Estimates, from a fitted model

# ML-estimated refractive index; ML-estimated bulk modulus [GPa]; ML-estimated average atomic volume [Å³]
Ba3Ga2(OH)12 = 1.7, 41.9, 10.71
Zn0.9566Mn0.0503Sb0.049Te0.945 = 2.9, 49.1, 28.3
Sr3Fe6H2O13 = 2.1, 113, 11.88
NaP(GeO₃)₂ = 1.7, 61, 12.57
Cd₀.₁₀₀₇Zn₀.₉₀₆₃Se₀.₉₄₅As₀.₀₄₉ (F-43m, #216) = 2.5, 62, 23.2
KCdBr3 = 1.8, 20.2, 30.3
Mg3CdGeP4 = 2.9, 61, 21.6
CAs₃N₄I₇ = 2.5, 11.6, 30.6
ScI3 (P63/m) = 2.3, 13.1, 38.8
KGaC₂O₂ = 1.7, 38.9, 16.04
iron(III) selenate = 1.9, 47.1, 13.58
Cs₃BrCl₂ = 1.7, 17.5, 36.9
ZnCInN3 = 2.1, 89, 13.48
MnAlBO₄ = 1.8, 188, 9.36
K₂Si₈O₁₇ = 1.6, 81, 12.93
K3TiBr4.5F1.5 = 1.6, 17.4, 28.7